Estimated by a model fitted to DFT

Task: estimate the ML-predicted r2SCAN+rVV10 result for Ta₂N (112̄1̄) [P3̄1m] deposited on AgInSe₂ (110) [I4̄2d] (remark: this method failed a lab check: work of separation).
Answer: work of separation 2.09 J/m²

Task: estimate the ML-predicted r2SCAN+rVV10 result for YbIn (111) [Pm3̄m] deposited on ZrRu (100) [Pm3̄m].
Answer: work of separation 3.53 J/m²

Task: estimate the ML-predicted r2SCAN+rVV10 result for NbAu₂ (101̄0) [P6/mmm] deposited on Cs₂PtCl₆ (111) [Fm3̄m] (remark: this method failed a lab check: work of separation).
Answer: work of separation 1.61 J/m²

Task: estimate the ML-predicted r2SCAN+rVV10 result for Ta₂N (112̄1̄) [P3̄1m] deposited on CuAu (101) [P4/mmm].
Answer: work of separation 3.17 J/m²

Task: estimate the ML-predicted r2SCAN+rVV10 result for Pr (0001) [P6₃/mmc] deposited on SiO₂ (101̄0) [P3₂21] (remark: this method failed a lab check: work of separation).
Answer: work of separation 3.07 J/m²

Q: What does ML-predicted r2SCAN+rVV10 give for Pm-3m NbRh3(110) on Cmcm NiB(111)?
A: The work of separation is 4.14 J/m².

Task: estimate the ML-predicted r2SCAN+rVV10 result for Pm-3m BaMoO3(100) on R-3m LiPb(10-11).
Answer: work of separation 1.72 J/m²

Task: estimate the ML-predicted r2SCAN+rVV10 result for Pb (111) on top of MoN-ended MoN (112̄0) (δ-MoN type) (remark: this method has passed no lab check, and failed one on pairs that react).
Answer: work of separation 1.73 J/m²

Q: What does ML-predicted r2SCAN+rVV10 give for YRh₂ (111) [Fd3̄m] deposited on TaSb₂ (101̄) [C2/m]?
A: The work of separation is 2.65 J/m².

Task: estimate the ML-predicted r2SCAN+rVV10 result for Li (110) on top of CaWO₄ (112) (scheelite type) (remark: this method failed a lab check: a work of adhesion's change between two substrates).
Answer: work of separation 1.14 J/m²

Q: What does ML-predicted r2SCAN+rVV10 give for Im-3m Mo(100) on P63/mcm Ta5N6(0001)?
A: The work of separation is 2.79 J/m².

Task: estimate the ML-predicted r2SCAN+rVV10 result for Mg (101̄0) [P6₃/mmc] deposited on ScTaO₄ (110) [P2/c] (remark: this method failed a lab check: work of separation).
Answer: work of separation 1.05 J/m²

Task: estimate the ML-predicted r2SCAN+rVV10 result for YPt₂ (110) [Fd3̄m] deposited on AgInTe₂ (110) [I4̄2d] (remark: this method failed a lab check: work of separation).
Answer: work of separation 1.96 J/m²

Task: estimate the ML-predicted r2SCAN+rVV10 result for NbRh₃ (100) [Pm3̄m] deposited on NdHg (100) [Pm3̄m].
Answer: work of separation 4.18 J/m²

Q: What does ML-predicted r2SCAN+rVV10 give for P4/nmm AgLaOS(001) on P31c Ge3N4(10-10)?
A: The work of separation is 1.84 J/m².

Q: What does ML-predicted r2SCAN+rVV10 give for R-3m SrSn2As2(0001) on Fm-3m DyH2(111)?
A: The work of separation is 0.81 J/m².

Q: What does ML-predicted r2SCAN+rVV10 give for YScO₃ (110) [Pnma] deposited on K₂SiF₆ (111) [Fm3̄m]?
A: The work of separation is 0.72 J/m².

Q: What does ML-predicted r2SCAN+rVV10 give for ZnSe (110) [F4̄3m] deposited on CrN (100) [Fm3̄m]?
A: The work of separation is 0.69 J/m².

Q: What does ML-predicted r2SCAN+rVV10 give for Pm-3m LaPb3(100) on Pm-3m RuAl(100)?
A: The work of separation is 3.56 J/m².

Task: estimate the ML-predicted r2SCAN+rVV10 result for TaNi₂ (001) [I4/mmm] deposited on TaTe₄ (110) [P4/mcc].
Answer: work of separation 2.06 J/m²

Task: estimate the ML-predicted r2SCAN+rVV10 result for CoSn (101̄0) [P6/mmm] deposited on Na (110) [Im3̄m].
Answer: work of separation 1.29 J/m²

Q: What does ML-predicted r2SCAN+rVV10 give for Sc (0001) on top of B-ended ReB₂ (0001) (rhenium diboride type) (remark: this method has passed no lab check, and failed one on pairs that react)?
A: The work of separation is 5.13 J/m².

Task: estimate the ML-predicted r2SCAN+rVV10 result for YIr₂ (111) [Fd3̄m] deposited on C (0001) [P6₃/mmc].
Answer: work of separation 1.24 J/m²

Q: What does ML-predicted r2SCAN+rVV10 give for Fm-3m Pd(111) on Cmcm Hf3AlN(001)?
A: The work of separation is 4.84 J/m².